Machine-learning estimates for materials that may not exist:

| Compound | Symmetry | System | Functional | Tensile surface stress averaged over directions [N/m] |
|---|---|---|---|---|
| Bi6Se5(10-1) slab | C2/m | - | ML-r²SCAN+rVV10 | 0.3 |
| Sb2O2(TeO3) | Aem2 | (011) surface | ML-r²SCAN+rVV10 | -0.1 |
| CeSH(112) slab | Pnma | - | ML-r²SCAN+rVV10 | 0.9 |
| AuGa2 | Pbca | (001) surface | ML-r²SCAN | 0.2 |
| Ni3C | P6322 | (10-10) surface | ML-r²SCAN | 1.8 |
| Sr2SnGeTe4(11-26) slab | R-3m | - | ML-r²SCAN+rVV10 | 0.1 |
| Bi3Au2In4 | C2/m | (201) surface | ML-r²SCAN | 0.7 |
| Ba3Zn9Al2(011) slab | Immm | - | ML-r²SCAN | 0.5 |
| Ti2Pt(102) slab | I4/mmm | - | ML-r²SCAN | 2.3 |
| YMg11Au(101) slab | C2/m | - | ML-r²SCAN | 0.6 |
| AmTe2(111) slab | P4/nmm | - | ML-r²SCAN+rVV10 | 1.1 |
| SnTe6Pt2Rh(0001) slab | P6_3/mmc | - | ML-r²SCAN | 0.5 |
| Mn3NbCo4Si3Ge(100) slab | Pnma | - | ML-r²SCAN | 1.3 |
| CePdMn4(001) slab | Cmcm | - | ML-r²SCAN | 0.6 |
| Ti4NiN2 | Cmcm | (010) surface | ML-r²SCAN | 1.0 |
| NbVTa4(010) slab | Cmmm | - | ML-r²SCAN | 2.5 |
| KCrHfS4(111) slab | P2/m | - | ML-r²SCAN | 0.3 |
| Sr5CaMg(201) slab | P4/mmm | - | ML-r²SCAN | 0.2 |
| Ta2MoCN2(211) slab | Amm2 | - | ML-r²SCAN | 2.7 |
| LiLa2PO6(010) slab | P2_1/c | - | ML-r²SCAN | 0.4 |
| Ca3Zn2Bi(100) slab | P4_132 | - | ML-r²SCAN | 0.4 |
| YIr2O6(0001) slab | P-31m | - | ML-r²SCAN | -1.4 |
| CdSbVF6(100) slab | C2 | - | ML-r²SCAN+U | 0.2 |
| Ni2Ga13(-113) slab | P-1 | - | ML-r²SCAN | 1.1 |
| BaMnAsF(112) slab | P4/nmm | - | ML-r²SCAN | 0.4 |
| Ni8Pt3 | C2/m | (31-2) surface | ML-r²SCAN | 2.3 |
| ZnS(10-10) slab | P6_3mc | - | ML-r²SCAN+rVV10 | -0.1 |
| ZnF4(100) slab | C2/c | - | ML-r²SCAN+U+rVV10 | 0.1 |
| CaIn2Sb2 | P63/mmc | (10-11) surface | ML-r²SCAN | 0.3 |
| WCr3Ni12(110) slab | P4/mmm | - | ML-r²SCAN | 1.9 |
| SrPdUO6(11-22) slab | P312 | - | ML-r²SCAN | 0.2 |
| Zr8Co2C(201) slab | C2/m | - | ML-r²SCAN | 1.5 |